Surrogate-model predictions

At the estimated HSE06 level, interstitial Br diffusion in hafnia (P21/c, no. 14) (monoclinic, 3+ charge state) shows a migration barrier of 2.47 eV.